Rough figures, taken from calculations and perturbed at random

approximate DFT (r2SCAN) predicts that interstitial Ag (Ag_i) diffusion in hexagonal boron nitride in P6_3/mmc, No. 194 (charge state +1) has a migration energy in the (0 0 1) plane of 0.19 eV.